ML estimates (not calculations):

formula & theory & interfacial energy σ [J/m2] \\
\hline
ZrGa2–BP(001) interface & ML-r²SCAN & 1.22 \\
Ti2Ga3–3C-SiC(001) interface & ML-r²SCAN & 2.02 \\
V–GaN(10-10) interface & ML-r²SCAN & 0.31 \\
ErAu2–GaSb(001) interface & ML-r²SCAN & 0.45 \\
TiSe–Cd2SeTe(001) interface & ML-r²SCAN & 0.34 \\
ZrBi–diamond(001) interface & ML-r²SCAN & 3.53 \\
YSe–Si(111) interface, with interfacial C & ML-r²SCAN & 0.43 \\
In–O-terminated diamond(001) interface & ML-r²SCAN & -2.35 \\
Cr3Ga–Si(001) interface & ML-r²SCAN & 1.35 \\
HfGa3–AlGaN2(000-1) interface & ML-r²SCAN & 0.68 \\
YGa–diamond(111) interface & ML-r²SCAN & 2.83 \\
Mo3Si–β-Ga2O3(001) interface & ML-r²SCAN & 1.61 \\
VAu2–CdS(0001) interface & ML-r²SCAN & 0.51 \\
NbRh–GaN(0001) interface & ML-r²SCAN & 0.61 \\
ScPt3–β-Ga2O3(001) interface & ML-r²SCAN & 0.56 \\
Zr2Si–β-Ga2O3(100) interface & ML-r²SCAN & -2.93 \\
HfN–β-Ga2O3(100) interface & ML-r²SCAN & -1.95 \\
ZrVSi–Ga2AsP(001) interface & ML-r²SCAN & -0.07 \\
TiSi2 on ZnO(10-10) & ML-r²SCAN & -0.30 \\
In–CdZnTe2(110) interface & ML-r²SCAN & 0.08 \\
ZrVSi–BP(001) interface & ML-r²SCAN & 0.85 \\
Nb3Ge on AlGaN2(10-10) & ML-r²SCAN & 1.24 \\
Pd3B–BAs(001) interface & ML-r²SCAN & 0.61 \\
ScGa2–InAlP2(001) interface & ML-r²SCAN & 0.03 \\